Estimates only: a machine-learned model predicted what each named method would give, and no value below is a calculation or measurement. Some random noise has been added.

The pair binding energy for neutral pair from neutral constituents (positive means attraction) that estimated hybrid DFT (HSE06) assigns to the complex formed by the scandium interstitial and sulfur substituting for oxygen in monoclinic O$_{2}$Zr is 0.23 eV.
The predicted total cluster binding energy for a complex of one vacancy and two Mg on adjoining lattice sites in diamond-cubic Ge (Fd-3m) (remark: all defects neutral), using estimated hybrid DFT (HSE06), is 3.20 eV.
For the dinickel phosphide/germanium(111) interface with an extra zirconium atom between lattice sites (remark: an idealized interface), we find the estimated DFT (r2SCAN) interfacial segregation energy (energy at the preferred interface site, taking the semiconductor interior as zero) to be -4.11 eV.
Within the estimated DFT (r2SCAN) approximation, the segregation energy (energy change on moving the dopant from inside the semiconductor to its most stable interface site) for the Au_i defect where Mo3Ga meets silicon(110) (remark: an idealized interface) takes the value -2.2 eV.
The estimated hybrid DFT (HSE06) result for the defect-defect binding energy of an extra tungsten atom on the monolayer as a nearest neighbour of an adsorbed zinc atom in ML molybdenum disulfide (remark: all defects neutral) is 1.30 eV.
Applied to the bismuth(0001)-on-BaO-terminated cubic perovskite-structured barium titanate (001) interface carrying a sheet density of 1.4e15 boron atoms per cm² (remark: this method failed a lab check: a work of adhesion's change between two substrates), estimated r2SCAN+rVV10 gives the relaxed work of separation (impurity left on the energetically preferred surface) as 0.4 J/m^2.
Using estimated DFT (r2SCAN), we find that the dopant segregation energy for a single selenium atom replacing Si at the junction of ScRu and silicon(111) (remark: an idealized interface) is -2.0 eV.
The estimated r2SCAN+rVV10 data give the relaxed separation energy per unit area for the titanium nitride (001)/Mo-terminated CuAl2-structured dimolybdenum boride (001) interface with hydrogen at 1/2 monolayer coverage (remark: this method has passed no lab check, and failed one on pairs that react) as 1.5 J/m^2.
When palladium on silicon(110) with aluminum at a site normally held by Si at the interface (remark: an idealized interface) is treated with estimated DFT (r2SCAN), the segregation energy (best interface site versus semiconductor bulk, negative values favour pile-up) is -1.7 eV.
